A fitted model's guesses for materials that may not exist (not calculations)

Calculations on RbPSe3 in P3121 (300 K) with ML-r²SCAN+rVV10 yield a lattice thermal conductivity without isotope scattering of 0.39 W/(m K).
With ML-r2SCAN meta-GGA, we obtain for C4H9N3O6 in P1 (temperature: 300) a Tr(κL)/3 of the isotopically pure material at 300 K (BTE, r2SCAN functional) of 1.52 W/(m K).
Calculations on V5O6 in R-3 (300 K) with ML-r²SCAN+U yield a lattice thermal conductivity without isotope scattering of 19.5 W/(m K).
Calculations on AcSc3(BO3)4 in C2/c (at 300 K) with ML-r2SCAN meta-GGA yield a lattice thermal conductivity without isotope scattering of 2.80 W/(m K).
Calculations on K2Y4NpTaO14 in P3 (300 K) with ML-r2SCAN meta-GGA yield a lattice thermal conductivity without isotope scattering of 2.47 W/(m K).
With ML-r²SCAN+U, we obtain for InSnO4 in R3 (300 K) a lattice thermal conductivity without isotope scattering of 9.0 W/(m K).
Calculations on Y2ScAs3O12 in R-3 (temperature: 300) with ML-r2SCAN meta-GGA yield a Tr(κL)/3 of the isotopically pure material at 300 K (BTE, r2SCAN functional) of 2.80 W/(m K).
With ML-r2SCAN meta-GGA, we obtain for SrLa2C6 in P21 (temperature: 300) a Tr(κL)/3 of the isotopically pure material at 300 K (BTE, r2SCAN functional) of 2.94 W/(m K).
Calculations on Ba2CaTcB2O18 in P21/m with ML-r2SCAN meta-GGA yield a Tr(κL)/3 of the isotopically pure material at 300 K (BTE, r2SCAN functional) of 1.10 W/(m K).
Calculations on Cs2SrZn2Ge2S10 in I-4m2 (at 300 K) with ML-r²SCAN+rVV10 yield a lattice thermal conductivity without isotope scattering of 0.77 W/(m K).
With ML-r2SCAN meta-GGA, we obtain for Sr(AsF6)F in P-1 a Tr(κL)/3 of the isotopically pure material at 300 K (BTE, r2SCAN functional) of 0.91 W/(m K).
With ML-r²SCAN+rVV10, we obtain for Cs7KP8Se21S3 in Cm (300 K) a lattice thermal conductivity without isotope scattering of 0.287 W/(m K).
Calculations on Y4MnGa3SbS13 in R3m (temperature: 300) with ML-r²SCAN+rVV10 yield a Tr(κL)/3 of the isotopically pure material at 300 K (BTE, r2SCAN functional) of 1.69 W/(m K).
With ML-r²SCAN+rVV10, we obtain for BeAl2SiP4 in I-42m (temperature: 300) a Tr(κL)/3 of the isotopically pure material at 300 K (BTE, r2SCAN functional) of 80 W/(m K).
With ML-r²SCAN+rVV10, we obtain for Cs4Th2S3O3 in I4/mcm a Tr(κL)/3 of the isotopically pure material at 300 K (BTE, r2SCAN functional) of 1.59 W/(m K).
With ML-r2SCAN meta-GGA, we obtain for Cs2BaTiSe5 in Pnma a Tr(κL)/3 of the isotopically pure material at 300 K (BTE, r2SCAN functional) of 0.39 W/(m K).
With ML-r²SCAN+rVV10, we obtain for Al3PS3 in Pmn21 (300 K) a lattice thermal conductivity without isotope scattering of 19.0 W/(m K).
Calculations on Sr2TaMoO6 in P21/c with ML-r2SCAN meta-GGA yield a Tr(κL)/3 of the isotopically pure material at 300 K (BTE, r2SCAN functional) of 4.5 W/(m K).
Calculations on LiHg2GaS4 in I-42m (temperature: 300) with ML-r²SCAN+rVV10 yield a Tr(κL)/3 of the isotopically pure material at 300 K (BTE, r2SCAN functional) of 0.90 W/(m K).
Calculations on Al14P8Te9 in P21 with ML-r2SCAN meta-GGA yield a Tr(κL)/3 of the isotopically pure material at 300 K (BTE, r2SCAN functional) of 7.1 W/(m K).
With ML-r2SCAN meta-GGA, we obtain for NaPO3GaH3 in P63 (300 K) a lattice thermal conductivity without isotope scattering of 2.08 W/(m K).
With ML-r2SCAN meta-GGA, we obtain for MgCuW2O8 in P-1 (300 K) a lattice thermal conductivity without isotope scattering of 5.0 W/(m K).
With ML-r2SCAN meta-GGA, we obtain for TiAl3FeH12Ir3 in P3 a Tr(κL)/3 of the isotopically pure material at 300 K (BTE, r2SCAN functional) of 4.2 W/(m K).
Calculations on Sr2Mg2Te3Se in P2/m (temperature: 300) with ML-r²SCAN+rVV10 yield a Tr(κL)/3 of the isotopically pure material at 300 K (BTE, r2SCAN functional) of 2.15 W/(m K).
With ML-r²SCAN+U, we obtain for CaO2 in Pnma (300 K) a lattice thermal conductivity without isotope scattering of 5.5 W/(m K).
Calculations on Sc3BO6 in Cmc21 with ML-r2SCAN meta-GGA yield a Tr(κL)/3 of the isotopically pure material at 300 K (BTE, r2SCAN functional) of 5.7 W/(m K).
Calculations on Mg3CdSe4 in P-43m (300 K) with ML-r2SCAN meta-GGA yield a lattice thermal conductivity without isotope scattering of 9.9 W/(m K).
Calculations on Ca4La3ScAg4Se12 in P21/m (300 K) with ML-r2SCAN meta-GGA yield a lattice thermal conductivity without isotope scattering of 0.75 W/(m K).
Calculations on CaZn3Se4O16 in P21/c (300 K) with ML-r2SCAN meta-GGA yield a lattice thermal conductivity without isotope scattering of 1.35 W/(m K).
Calculations on Na4Sr2MgSi2N6 in P-1 (300 K) with ML-r2SCAN meta-GGA yield a lattice thermal conductivity without isotope scattering of 3.4 W/(m K).
With ML-r2SCAN meta-GGA, we obtain for Ba2Ge in Pnma a Tr(κL)/3 of the isotopically pure material at 300 K (BTE, r2SCAN functional) of 0.79 W/(m K).
Calculations on CaZnF4 in Fm-3m with ML-r2SCAN meta-GGA yield a Tr(κL)/3 of the isotopically pure material at 300 K (BTE, r2SCAN functional) of 4.4 W/(m K).